YPd3/silicon(111) interface, with interfacial S by ML-r2SCAN with HSE06 band edges (remark: this method failed a lab check) => n-type SBH 0.54 eV
Ti2Ga/aluminum antimonide (001) interface by ML-r2SCAN with HSE06 band edges (remark: this method failed a lab check) => n-type SBH 1.00 eV
ZrGa2/diamond(110) interface by ML-r2SCAN with HSE06 band edges (remark: this method failed a lab check) => n-type SBH 4.26 eV
AuGa on c-BN(001) by ML-r2SCAN with HSE06 band edges (remark: this method failed a lab check) => n-type SBH 3.16 eV
ErAu2/beryllium telluride (001) interface by ML-r2SCAN with HSE06 band edges (remark: this method failed a lab check; 4f levels left out) => n-type SBH 1.46 eV
HfOs on Ga2AsP(001) by ML-r2SCAN with HSE06 band edges (remark: this method failed a lab check) => n-type SBH 0.88 eV
palladium ditelluride/zinc selenide (110) interface by ML-r2SCAN with HSE06 band edges (remark: this method failed a lab check) => n-type SBH 1.38 eV
Nb4N5/aluminum antimonide (001) interface by ML-r2SCAN with HSE06 band edges (remark: this method failed a lab check) => n-type SBH 1.12 eV
NbCrN/gallium nitride (10-10) interface by ML-r2SCAN with HSE06 band edges (remark: this method failed a lab check) => n-type SBH 0.81 eV
GdSi2 on AlGaSb2(001) by ML-r2SCAN with HSE06 band edges (remark: this method failed a lab check; 4f levels left out) => n-type SBH 0.38 eV
NbCr2/silicon(111) interface by ML-r2SCAN with HSE06 band edges (remark: this method failed a lab check) => n-type SBH 0.41 eV
TiN on Si(111) by ML-r2SCAN with HSE06 band edges (remark: this method failed a lab check) => n-type SBH 0.50 eV